Estimated by a model fitted to DFT

Al(110)/PrScO3(101) junction by ML-r2SCAN+rVV10 (remark: this method failed a lab check: work of separation) => separation work 1.7 J/m^2
Pt2B(10-10)/TbPO4(110) junction by ML-r2SCAN+rVV10 (remark: this method failed a lab check: work of separation) => separation work 1.1 J/m^2
Ti5Te4(100)/In(101) junction by ML-r2SCAN+rVV10 => separation work 0.5 J/m^2
Pm-3m BaSnO3(110) on Fd-3m CoAl2O4(110) by ML-r2SCAN+rVV10 => separation work 3.1 J/m^2
Fm-3m Al(111) on Im-3m Na(100) by ML-r2SCAN+rVV10 => separation work 0.8 J/m^2
Fd-3m Lu2Sn2O7(110) on P21/m HfSe3(10-1) by ML-r2SCAN+rVV10 => separation work 1.2 J/m^2
Cr3C(001)/Co2B(101) junction by ML-r2SCAN+rVV10 => separation work 5.8 J/m^2
CuAl2(211)/Li3N(11-20) junction by ML-r2SCAN+rVV10 (remark: this method failed a lab check: work of separation) => separation work 2.1 J/m^2